Estimates from a network trained on simulations for known or invented materials (not simulated directly)

Within ML-GW (G₀W₀@HSE06), Ge₅TeO₄ in C2/m is found to have an estimated band gap E_g of 0.8 eV. the Ti(101̄0)/Y₂Ti₂O₇(100) interface was studied in ML-r2SCAN+rVV10 with HSE06 band edges (remark: this method failed a lab check), where its Φ_Bn equals 0.4 eV. amorphous Co₃₈Fe₃₄Zr₁₇Si₁₁ was studied in ML-r²SCAN (remark: a learned potential made the glass), where its mass density equals 7.5 g/cc. Within ML-r2SCAN+rVV10 with HSE06 band edges, F-43m CdSe(110) on F-43m SiGe(110), fit 2 is found to have a ΔE_v (film relative to the substrate) of -1.4 eV.